Surrogate-model predictions

[ML-estimated r2SCAN+rVV10] HfSi2 (010) on top of Cd (10-10): work of separation = 2.11 J/m²
[ML-estimated r2SCAN+rVV10] R-3m Ti5Al2C3(0001) on Immm Na2PtO2(011) (remark: this method failed a lab check: work of separation): work of separation = 1.92 J/m²
[ML-estimated r2SCAN+rVV10] MnF2 (110) on top of ZnSe (110): work of separation = 0.33 J/m²
[ML-estimated r2SCAN+rVV10] GaAs (110) on top of CaHBr (001): work of separation = 0.22 J/m²
[ML-estimated r2SCAN+rVV10] polar orthorhombic hafnia-type HfO2 (110)–Ba (110) interface (remark: this method failed a lab check: a work of adhesion's change between two substrates): work of separation = 1.15 J/m²
[ML-estimated r2SCAN+rVV10] Pa-3 MgSe2(110) on I-42d AgAlSe2(101): work of separation = 0.77 J/m²
[ML-estimated r2SCAN+rVV10] Fm-3m CaS(100) on F-43m GaSb(100): work of separation = 0.45 J/m²
[ML-estimated r2SCAN+rVV10] LiGa (110) on top of Ru (10-10): work of separation = 3.29 J/m²
[ML-estimated r2SCAN+rVV10] R-3m Pt2Te3(0001) on Fm-3m Rb2PbCl6(111) (remark: this method failed a lab check: work of separation): work of separation = 0.27 J/m²
[ML-estimated r2SCAN+rVV10] Zr3Te (101) on top of Ga (111): work of separation = 2.57 J/m²
[ML-estimated r2SCAN+rVV10] PaAs2 (001) on top of ScPd3 (111): work of separation = 2.45 J/m²
[ML-estimated r2SCAN+rVV10] CrB4 (101) on top of orthorhombic perovskite BaTiO3 (100) (remark: this method failed a lab check: work of separation): work of separation = 1.83 J/m²